Predictions of a model fitted to DFT for known or invented materials (not first-principles results)

Crystal	Space group	Case	Theory	Remark	Result
Ra3CdNb2O9	P-3m1, no. 164	niobium-site vacancy, Δμ at the growth limit of lowest defect ΔH_f	ML-r2SCAN with HSE06 band edges	further charges may be stable	defect formation energy with E_F halfway between the VBM and CBM 2.7 eV
AgMgGaSe3	Cm	Al on Mg's site, in the growth that favours it most	ML-r2SCAN+rVV10 with HSE06 band edges	further charges may be stable	defect formation energy with E_F halfway between the VBM and CBM 0.3 eV
Ga2SbP	I-42d, no. 122	antimony-on-gallium antisite, Δμ at the growth limit of lowest defect ΔH_f	ML-r2SCAN+rVV10 with HSE06 band edges	further charges may be stable	defect formation energy with E_F halfway between the VBM and CBM 2.0 eV
triclinic BiNbO4	-	hydrogen at an interstitial site	an ML model of the study of a defect (r2SCAN, against HSE06's band edges)	further charges may be stable	ΔH_f of the defect at E_F = E_VBM + E_g/2 in its most favorable growth limit 0.2 eV
Ba4GeP4	P42/nmc, no. 137	germanium-site vacancy, Δμ at the growth limit of lowest defect ΔH_f	ML-r2SCAN+rVV10 with HSE06 band edges	further charges may be stable	defect formation energy with E_F halfway between the VBM and CBM 0.9 eV
BaLaAuSeS2	Cmcm, no. 63	hydrogen at an interstitial site, Δμ at the growth limit of lowest defect ΔH_f	ML-r2SCAN+rVV10 with HSE06 band edges	further charges may be stable	defect formation energy with E_F halfway between the VBM and CBM 1.7 eV
Ba2InF7	Pnma	interstitial Se, in the growth that favours it most	ML-r2SCAN with HSE06 band edges	further charges may be stable	defect formation energy with E_F halfway between the VBM and CBM 3.1 eV
Al2Se3	Cc, no. 9	vanadium substituting for aluminum	an ML model of the study of a defect (r2SCAN, against HSE06's band edges)	further charges may be stable	ΔH_f of the defect at E_F = E_VBM + E_g/2 in its most favorable growth limit 0.6 eV